formula; space group; case; method; remark; charge-state transition level (0/+) referenced to the VBM [eV]
Mg2PN3; Cmc21; Ca on Mg's site; ML-HSE; further charges may be stable; 0.11